Rough figures, taken from calculations and perturbed at random

compound; symmetry; system; functional; remark; result
zinc-blende InP; F-43m; nitrogen replacing a phosphorus atom next to substitutional tin on the indium sublattice; approximate HSE06; -; +1/0 thermodynamic level below the CBM -0.12 eV
cubic Sc2O3; Ia-3; F substituting for O paired with a H interstitial; approximate HSE06; -; transition level below conduction band (+2/0) 2.02 eV
C; Fd-3m; complex of Si substituting for C and Si at a C site; approximate HSE06; -; +1/0 level below the conduction band minimum 5.38 eV
rutile SnO2; -; nearest-neighbor pair of Sb on the Sn site and substitutional Ga on the Sn sublattice; approximate HSE06; -; energy of the +2/+1 transition below the conduction band bottom 2.88 eV
beta-Ga2O3; C2/m; extra, interstitial H atom beside a Mg atom occupying a Ga site; approximate HSE06; -; +1/0 transition level relative to the CBM (downward) 3.22 eV
α-GaN; -; Fe on Ga's site next to Mg on Ga's site; approximate HSE06; -; energy of the 0/-1 transition below the conduction band bottom 2.92 eV
alpha-quartz SiO2; P3221; Al-on-Si substitution with a single C atom replacing O as its nearest neighbour; approximate HSE06; "Al_Si–C_O(-1) is lower with its parts further apart; Al_Si–C_O(-3) has rearranged away from the named sites; Al_Si–C_O(-3) may not be converged"; charge transition level (-1/-3) below the conduction band minimum 1.5 eV
m-ZrO2; -; substitutional Al on the Zr sublattice; approximate HSE06; -; transition level below conduction band (0/-1) 4.22 eV
ZrSiO4; I41/amd; Zr vacancy with a single O vacancy as its nearest neighbour; approximate HSE06; "the host may rearrange around v_O–v_Zr(+2); v_O–v_Zr(+2) may not be converged"; +2/0 transition level relative to the CBM (downward) 5.13 eV
orthorhombic Si2N2O; -; vacancy of O next to a vacancy of Si; approximate HSE06; -; transition level below conduction band (0/-1) 4.46 eV
monoclinic HfO2; P21/c; C on the O site paired with an extra, interstitial Li atom; approximate HSE06; C_O–Li_i(+5) may not be converged; transition level below conduction band (+5/+1) 2.94 eV
Si-I; -; bismuth in place of one silicon atom paired with antimony replacing a silicon atom; approximate HSE06; -; +1/0 transition level relative to the CBM (downward) 0.28 eV
4H-SiC; -; Cl occupying one C site and a single N interstitial on neighbouring sites; approximate HSE06; Cl_C–N_i(+2) is lower with its parts further apart; ε(+2/0) measured down from the conduction band edge 1.36 eV
zircon-type HfSiO4; -; Al_Si-B_Si pair; approximate HSE06; Al_Si–B_Si can rearrange into a lower defect; ε(0/-1) measured down from the conduction band edge 5.94 eV
corundum (Al2O3); -; C on Al's site next to interstitial H; approximate HSE06; C_Al–H_i(-2) has rearranged away from the named sites; transition level below conduction band (0/-2) 2.61 eV
wurtzite ZnO; -; Cu_Zn-V_Zn complex; approximate HSE06; -; charge transition level (0/-1) below the conduction band minimum 1.88 eV